Estimates, from a fitted model

# ML-estimated band gap [eV]; ML-estimated Debye temperature Θ_D [kelvin]; ML-estimated bulk modulus K [GPa]; ML-estimated ΔH_f [eV per atom]
Zn0.75Mn0.25Se 2.81 249 61 -0.9
Ba6P3O10F7 7.19 306 63 -3.5
PZn2BiO6 3.31 356 87 -2.0
Ca3Nd2O6 5.16 445 111 -3.5
Pb0.93Sr0.07MnO3 1.75 341 97 -1.7
Sr2Cu(BO2)6 3.24 457 61 -2.7
Cs4CdI6 4.22 95.7 10.0 -1.5
Sb2Cd3O9 2.99 392 158 -1.5
Ir0.1Cr0.9O2 0.62 649 238 -2.0
VSc(MoO4)2 1.06 454 109 -2.5
Al0.75In0.25CuSe2 2.03 258 68 -0.71
O7Ru2Eu1.8Sm0.2 (Fd-3m) 0.65 442 192 -2.3
CdCa0.2Si0.8AsP 1.69 286 70 -0.33
In1.98Sc0.02O3 3.34 423 182 -1.9
Fe2Cu3P4O16 2.28 468 85 -2.0
Nd2.3Pr0.7WCl3O6 3.51 329 102 -3.1
TeMo3S8 1.28 245 33.9 -0.59
ZnSb2WO7 3.28 295 63 -1.8
Na3Sb2Br9 (P-3m1) 2.65 144 14.0 -1.1
Li2MgGeO4 6.01 587 82 -2.5
IrS3 1.72 391 126 -0.48
Cs3Bi2I6F3 1.99 117 14.9 -1.5
K3Na2TlSe4 1.87 179 19.9 -1.1
Cs3Sb1.6C0.4Cl9 2.96 145 12.7 -1.5